To the reader: each result here is what a machine-learned model estimates the named functional would give, not a calculation or measurement. Some random noise has been added.

[ML-HSE06 hybrid DFT] The binding energy (positive if they attract) (between neutral defects) for Na_Ge–Li_i in zinc-blende Si0.5Ge0.5 (an ordered alloy) is 1.81 eV.
The ML-HSE06 hybrid DFT data give the binding energy (positive if they attract) (between neutral defects) for a Ta–Hf defect pair (Ta_{Si}–Hf_{Ge}) in zinc-blende Si0.5Ge0.5 (compositionally ordered alloy) as 2.5 eV.
For C on Ge's site next to Fe on Ge's site in diamond-cubic Ge (Fd-3m), the pair binding energy (positive if bound) for neutral pair from neutral constituents expected from ML-HSE06 hybrid DFT is 0.7 eV.
Evaluating the complex binding energy for neutral defects (positive = bound) for W on Ge's site next to interstitial B in diamond-cubic Ge (Fd-3m) with ML-HSE06 hybrid DFT gives 2.4 eV.
The table lists the ML-HSE06 hybrid DFT capture energy (drop in energy on adding one neutral interstitial to the neutral cluster) for a vacancy whose nearest neighbours include three Mg in elemental silicon after capturing the chromium interstitial as 1.7 eV.
Note that the ML-HSE06 hybrid DFT capture energy (drop in energy on adding one neutral interstitial to the neutral cluster) for a monovacancy with one Se substituted in its first shell in diamond-cubic germanium (Fd-3m) after capturing an interstitial chromium atom is 2.98 eV.
Entry for molybdenum at an interstitial site bound to a vacancy whose nearest neighbours include one Zn in diamond-cubic Ge (Fd-3m): ML-HSE06 hybrid DFT interstitial binding energy (relative to the existing neutral cluster and a distant neutral interstitial, positive if bound) = 2.88 eV.
Going by ML-HSE06 hybrid DFT, the interstitial detachment energy (cost of moving the added interstitial far from the cluster, all species neutral) for Si (elemental silicon) containing a single gold interstitial attached to the SeV cluster should be 5.2 eV.
For the association energy (positive if bound) for neutral pair from neutral constituents for an As–N defect pair (As_Ge–N_Si) in zinc-blende Si0.5Ge0.5 (an ordered alloy), the ML-HSE06 hybrid DFT value is 1.4 eV.
We consider a pair made of a Cr-for-Si substitution and the Ta interstitial (Cr_Si–Ta_i) in zinc-blende Si0.5Ge0.5 (atomically ordered alloy), for which the ML-HSE06 hybrid DFT complex binding energy for neutral pair from neutral constituents (> 0 is attractive) is 2.3 eV.
We consider a monovacancy with one As and three N substituted in its first shell in Si-I, for which the ML-HSE06 hybrid DFT total complex binding energy (summed formation energies of the neutral constituents minus that of the neutral cluster) is about 9.43 eV.
We consider Li on Ge's site next to N on Si's site in zinc-blende SiGe (F-43m, an ordered alloy), for which the ML-HSE06 hybrid DFT binding energy E_b (isolated defects minus complex) for neutral pair from neutral constituents is 2.69 eV.
If you need the total neutral-cluster binding energy for a vacancy with three Ga and one As on neighbouring lattice sites in Si, ML-HSE06 hybrid DFT gives 5.7 eV.
Modelling Mg on Si's site next to interstitial Mo in diamond cubic Si (Fd-3m) with ML-HSE06 hybrid DFT, one finds that the pair binding energy (neutral defects, > 0 is attractive) is 2.2 eV.
Note that the ML-HSE06 hybrid DFT binding energy for neutral defects (positive = bound) for a Cu–As defect pair (Cu<sub>i</sub>–As<sub>Ge</sub>) in Ge is about 0.2 eV.
Method: ML-HSE06 hybrid DFT; property: E_bind for neutral defects (positive if bound); structure: S_i–Y_Ge in diamond-cubic Ge; value: about 2.0 eV.
Applied to a dopant-vacancy complex of composition AsBe3V in diamond cubic Si (Fd-3m), ML-HSE06 hybrid DFT gives the overall cluster binding energy (all species neutral, positive when more stable than the fully separated parts) as 6.3 eV.
The value we adopt for the ML-HSE06 hybrid DFT binding energy Eb (energy released on pairing) for neutral pair from neutral constituents of a Ni-for-Ge substitution adjacent to a Ru-for-Ge substitution in zincblende SiGe (F4̄3m, compositionally ordered alloy) is about 0.5 eV.
